Estimates for ideal, clean interfaces

We ran ML-r2SCAN+rVV10 on Fd-3m Bi2Ir2O7(100) on Fm-3m K2Se(110) (remark: this method failed a lab check: work of separation) and found that its work of separation is 1.08 J/m².
When orthorhombic WTe2 (001) grown on Mn5Si3-type Ti5Si3 (10-11) is calculated with ML-r2SCAN+rVV10, the work of separation is 1.44 J/m².
When P6422 TaSi2(10-10) on P63/mmc Pm(0001) is calculated with ML-r2SCAN+rVV10, the work of separation is 3.18 J/m².
When Ga (010) on a FeB-structured TiSi (110) substrate is calculated with ML-r2SCAN+rVV10 (remark: this method has passed no lab check, and failed one on pairs that react), the work of separation is 2.08 J/m².
We ran ML-r2SCAN+rVV10 on fcc Cu (111) grown on trigonal GeO2 (01-11) (remark: this method failed a lab check: work of separation) and found that its work of separation is 2.01 J/m².
When tetragonal BaO2 (001) grown on monoclinic As2Te3 (001) is calculated with ML-r2SCAN+rVV10, the work of separation is 0.5 J/m².
When cubic Fe (110) grown on Cu3Au-type HfIr3 (100) is calculated with ML-r2SCAN+rVV10, the work of separation is 5.07 J/m².
When orthorhombic AgCu2PS4 (010) grown on monoclinic SrNb2O6 (011) is calculated with ML-r2SCAN+rVV10, the work of separation is 0.56 J/m².
When cubic TiW (110) [bcc (110)] grown on cubic LuMg (100) is calculated with ML-r2SCAN+rVV10, the work of separation is 3.02 J/m².
We ran ML-r2SCAN+rVV10 on marcasite-type NiSb2 (010) grown on B1 MgO (100) (remark: this method failed a lab check: work of separation) and found that its work of separation is 0.43 J/m².
We ran ML-r2SCAN+rVV10 on P213 RuSi(110) on F-43m CdTe(110) and found that its work of separation is 1.41 J/m².
When cubic SrTl (110) grown on cubic SrTiO3 (110) is calculated with ML-r2SCAN+rVV10 (remark: this method failed a lab check: work of separation), the work of separation is 1.64 J/m².
When hexagonal LaZn5 (10-10) grown on tetragonal ZrH2 (101) is calculated with ML-r2SCAN+rVV10, the work of separation is 1.93 J/m².
We ran ML-r2SCAN+rVV10 on rhombohedral RbHoO2 (10-14) grown on half-Heusler LiAlSi (110) and found that its work of separation is 0.71 J/m².
When TiSi2 (021) (Cmcm) grown on cubic CoSi2 (110) is calculated with ML-r2SCAN+rVV10, the work of separation is 3.06 J/m².
When rutile-type RuO2 (100) grown on pyrite-type PdSb2 (100) is calculated with ML-r2SCAN+rVV10, the work of separation is 1.14 J/m².
When tetragonal Pd4Se (001) grown on cubic LuS (100) is calculated with ML-r2SCAN+rVV10, the work of separation is 3.3 J/m².
We ran ML-r2SCAN+rVV10 on tetragonal Pt3Ge (101) grown on cubic CoAl (100) and found that its work of separation is 4.43 J/m².
We ran ML-r2SCAN+rVV10 on tetragonal SrGa4 (101) grown on cubic LaPd3 (110) and found that its work of separation is 2.88 J/m².
When P42/mnm MoO2(001) on R-3m PdCoO2(01-15) is calculated with ML-r2SCAN+rVV10, the work of separation is 2.02 J/m².
We ran ML-r2SCAN+rVV10 on Fm-3m TiC(100) on P63/mmc Sr(0001) and found that its work of separation is 1.61 J/m².
When NiAl (110) on a C-terminated antiperovskite-structured Ti3AlC (001) substrate is calculated with ML-r2SCAN+rVV10 (remark: this method has passed no lab check, and failed one on pairs that react), the work of separation is 2.88 J/m².
We ran ML-r2SCAN+rVV10 on cubic ZrRh3 (111) grown on trigonal Ta2C (01-11) and found that its work of separation is 4.31 J/m².
When V (110) on a fluorite-structured CeO2 (111) substrate is calculated with ML-r2SCAN+rVV10 (remark: this method failed a lab check: a work of adhesion's change between two substrates), the work of separation is 3.47 J/m².
When Pnma LaRhO3(100) on R-3m Ba3As2O8(01-12) is calculated with ML-r2SCAN+rVV10, the work of separation is 1.4 J/m².
We ran ML-r2SCAN+rVV10 on bcc Cs (110) grown on orthorhombic RuSb2 (110) (remark: this method failed a lab check: work of separation) and found that its work of separation is 1.09 J/m².
When cubic NbC (100) grown on hexagonal Tb (0001) is calculated with ML-r2SCAN+rVV10, the work of separation is 2.86 J/m².
We ran ML-r2SCAN+rVV10 on trigonal MgBe2N2 (0001) grown on cubic perovskite SrMnO3 (111) and found that its work of separation is 1.25 J/m².
We ran ML-r2SCAN+rVV10 on cubic TiRu (100) grown on face-centered cubic Rh (100) and found that its work of separation is 6.03 J/m².
When 3C-Ag (100) grown on orthorhombic Ca2Si (001) is calculated with ML-r2SCAN+rVV10 (remark: this method failed a lab check: work of separation), the work of separation is 1.5 J/m².
We ran ML-r2SCAN+rVV10 on Pm-3n Nb3Te(110) on F-43m CdSe(110) (remark: this method failed a lab check: work of separation) and found that its work of separation is 2.29 J/m².
When Pm-3m PdCu3(110) on Pm-3m YAg(110) is calculated with ML-r2SCAN+rVV10, the work of separation is 3.61 J/m².